Estimated by a model fitted to DFT

- Al2O3, +2 state of the interstitial Cr atom, θ-phase: estimated r2SCAN migration barrier 0.72 eV
- monoclinic HfO2, Mo_Hf-Si_Hf pair: surrogate HSE06 binding energy in the neutral charge state 0.1 eV
- monoclinic ZrO2 (space group P21/c), interstitial Ni atom and the Ge_Zr substitutional defect side by side: ML-predicted HSE06 binding energy (positive if they attract) (Ge_Zr(-2) + Ni_i(0) → Ge_Zr–Ni_i(-2)) 0.76 eV
- wurtzite AlN, nearest-neighbor pair of Sc in place of one Al atom and Ga on the N site: ML-estimated HSE06 energy lowering upon pairing, Ga_N(-1) + Sc_Al(0) → Ga_N–Sc_Al(-1) 0.38 eV